Surrogate-model predictions

cubic Li(110) on a cubic PrMg<sub>2</sub>(100) substrate / ML-predicted r2SCAN+rVV10 / work of separation 1.3 J/m²
rhombohedral LiRhO<sub>2</sub>(0001) on an orthorhombic Cu<sub>3</sub>PSe<sub>4</sub>(110) substrate / ML-predicted r2SCAN+rVV10 / work of separation 0.49 J/m²
cubic Rb<sub>2</sub>S(110) on an orthorhombic Bi<sub>2</sub>Al<sub>4</sub>O<sub>9</sub>(010) substrate / ML-predicted r2SCAN+rVV10 / work of separation 0.74 J/m²
hexagonal Nb<sub>2</sub>AlC(0001) on an orthorhombic ScGe(111) substrate / ML-predicted r2SCAN+rVV10 / work of separation 3.64 J/m²
Im-3m Ta(111) on Fm-3m Co2MnSi(111) / ML-predicted r2SCAN+rVV10 / work of separation 4.93 J/m²
trigonal BaZnO<sub>2</sub>(10-12) on an orthorhombic SiSe<sub>2</sub>(010) substrate / ML-predicted r2SCAN+rVV10 / work of separation 0.38 J/m²
tetragonal Nb<sub>21</sub>S<sub>8</sub>(110) on a tetragonal CoPt(001) substrate / ML-predicted r2SCAN+rVV10 / work of separation 4.58 J/m²
Pm-3m TiTc(111) on Fm-3m NiSi2(110) / ML-predicted r2SCAN+rVV10 / work of separation 4.52 J/m²
Im-3m Cr(100) on P4/mmm NbIr(110) / ML-predicted r2SCAN+rVV10 / work of separation 4.27 J/m²
cubic SmRh(110) on a tetragonal CuGaSe<sub>2</sub>(101) substrate / ML-predicted r2SCAN+rVV10 (remark: this method failed a lab check: work of separation) / work of separation 1.91 J/m²
hexagonal MoSe<sub>2</sub>(0001) on a rhombohedral RbNdSe<sub>2</sub>(0001) substrate / ML-predicted r2SCAN+rVV10 / work of separation 0.29 J/m²
K(110) on Ga2O3(100) (β-gallia structure) / ML-predicted r2SCAN+rVV10 (remark: this method failed a lab check: a work of adhesion's change between two substrates) / work of separation 0.77 J/m²